Surrogate-model predictions

4H-carborundum, Na_i-F_i | surrogate DFT-HSE06 | binding energy (positive if they attract) (between neutral defects): 4 eV
wurtzite gallium(III) nitride, Vac_N-Nb_Ga | surrogate DFT-HSE06 (remark: shallow levels aren't counted) | transition level above valence band (+3/+2): 1.21 eV
Si3N4 [P63/m], Ga migration by the interstitial mechanism, β-phase, charge 0 | ML-estimated DFT-HSE06 | migration barrier: 0.28 eV
zircon-type hafnium orthosilicate, N_O-Br_O | ML-predicted DFT-HSE06 (remark: shallow levels aren't counted) | transition level above valence band (+3/+2): 0.68 eV
antiferrodistortive strontium titanium oxide, Mn_Sr-Al_Ti | surrogate DFT-HSE06 | binding energy (positive if they attract) (Al_Ti(-1) + Mn_Sr(-1) → Al_Ti–Mn_Sr(-2)): -0.04 eV
diamond-cubic Ge [Fd-3m], Cu on Ge's site next to interstitial Na | estimated DFT-HSE06 | binding energy (positive if they attract) (Fermi level at the conduction band's bottom): 1.03 eV
rhombohedral lanthanum aluminum oxide, Vac_Al-Na_La | ML-predicted DFT-HSE06 (remark: shallow levels aren't counted) | transition level below conduction band (-1/-2): 4.26 eV
zinc-blende ZnTe, In_Zn-Ge_Zn | ML-DFT-HSE06 | binding energy (positive if they attract) (Ge_Zn(0) + In_Zn(+1) → Ge_Zn–In_Zn(+1)): 0.17 eV
monoclinic HfO2 [P21/c], Se on O's site next to Si on Hf's site | ML-DFT-HSE06 | binding energy (positive if they attract) (Se_O(0) + Si_Hf(0) → Se_O–Si_Hf(0)): 1.87 eV
rutile germanium oxide, Vac_Ge-Sn_Ge | estimated DFT-HSE06 | binding energy (positive if they attract) (Sn_Ge(0) + v_Ge(-4) → Sn_Ge–v_Ge(-4)): 0.3 eV
zinc-blende SiGe [#216], S_Ge-P_Ge, compositionally ordered alloy | surrogate DFT-HSE06 | binding energy (positive if they attract) (P_Ge(+1) + S_Ge(0) → P_Ge–S_Ge(+1)): 0.4 eV
fluorite-type nickel disilicide, diffusion of the Sb_Si-Vac_Si complex | ML-DFT-r2SCAN | migration barrier: 1.93 eV
disilicon dinitride oxide [#36], K_i-F_O | ML-predicted DFT-HSE06 | binding energy (positive if they attract) (F_O(-1) + K_i(-1) → F_O–K_i(-2)): -0.05 eV
cubic indium(III) phosphide [#216], Mo_In-Fe_In | ML-predicted DFT-HSE06 | binding energy (positive if they attract) (Fe_In(0) + Mo_In(+2) → Fe_In–Mo_In(+2)): 0.4 eV
cubic aluminium arsenide, complex of a vanadium interstitial and a Mg atom occupying an Al lattice site | ML-estimated DFT-HSE06 | binding energy (positive if they attract) (Fermi level at mid-gap): 0.67 eV
α-aluminium oxide, Nb_Al-Fe_Al | ML-estimated DFT-HSE06 (remark: shallow levels aren't counted) | transition level above valence band (-2/-3): 7.62 eV
zinc-blende GaP [F-43m], Be on Ga's site next to Ca on Ga's site | ML-DFT-HSE06 | binding energy (positive if they attract) (Fermi level at the valence band's top): 0.28 eV
α-quartz silicon dioxide [#154], N_i-C_i | ML-estimated DFT-HSE06 | binding energy (positive if they attract) (between neutral defects): 3.47 eV
ZB gallium(III) arsenide, H_i-Ta_Ga | estimated DFT-HSE06 (remark: shallow levels aren't counted) | transition level above valence band (0/-1): 1.29 eV
monoclinic ZrO2 [P21/c], B on Zr's site next to Mn on Zr's site | surrogate DFT-HSE06 (remark: shallow levels aren't counted) | transition level above valence band (-1/-2): 2.12 eV
AlN [P63mc], Re migration by the interstitial mechanism, wurtzite, charge 0 | surrogate DFT-r2SCAN | migration barrier: 1.58 eV
rock-salt magnesia, Fe_Mg-Fe_Mg | surrogate DFT-HSE06 | binding energy (positive if they attract) (Fe_Mg(+1) + Fe_Mg(+1) → Fe_Mg–Fe_Mg(+2)): -0.25 eV
ordered zinc-blende InGaAs2, migration of the Al interstitial, q = +1 | ML-DFT-r2SCAN | migration barrier: 0.93 eV
diamond cubic elemental silicon, P_Si-Ag_Si | ML-DFT-HSE06 | binding energy (positive if they attract) (between neutral defects): 1.51 eV